Task: estimate the ML-r2SCAN with HSE06's shift result for amorphous Mg49Hf22Co17Si12 oxide (remark: a learned potential made the glass; this method failed a lab check).
Answer: predicted E_Tauc 4.67 eV

Task: estimate the ML-r2SCAN+rVV10 result for the Cu (111)–VSi2 (0001) interface (remark: this method failed a lab check).
Answer: work of separation 3.32 J/m²

Task: estimate the ML-r²SCAN result for the HfO2/crystalline TaZrN2 interface (remark: a learned potential made the glass; this method failed a lab check).
Answer: EWF 4.29 eV

Q: What does an ML model of a dielectric-dependent hybrid + SOC give for the KNbO3–Ba0.5Ca0.5Sn0.25Ge0.75O3 heterointerface, pseudomorphic on SrZr0.25Hf0.75O3(001) (remark: this method failed a lab check)?
A: The conduction band lineup (Ba0.5Ca0.5Sn0.25Ge0.75O3 measured from KNbO3) is -0.68 eV.

Q: What does ML-r2SCAN+rVV10 give for ZnH23C28BrO6 (C2/m)?
A: The electron effective mass m* is 6.4 m_0.

Task: estimate the ML-BEEF-vdW, on RPBE's structures result for Ag3ZnTi8N4(110) (P4mm).
Answer: H adsorption energy (BEEF-vdW) -0.83 eV

Task: estimate the ML-r2SCAN+U result for Bi6Cu5O12 (P2).
Answer: modulus of rigidity 20.5 GPa

Task: estimate the ML-r²SCAN result for an ErSi/InAlAs2 (001) stack.
Answer: interfacial energy γ -0.24 J/m²

Q: What does ML-r²SCAN give for Rh4Pd2Cu12InMn2Mg3 (Pmn21)?
A: The modulus of rigidity is 54 GPa.

Task: estimate the ML-r²SCAN result for SrPdSn2Si (I4mm).
Answer: modulus of rigidity 31.0 GPa

Q: What does ML-r2SCAN+U+rVV10 give for Au4CuO7(130) (Cmcm)?
A: The IP is 6.63 eV.

Task: estimate the ML-r2SCAN+rVV10 result for glassy 60.5SnO2-23.3SiO2-8.7In2O3-7.6Ga2O3 (mol%) (remark: a learned potential made the glass).
Answer: elastic modulus 108 GPa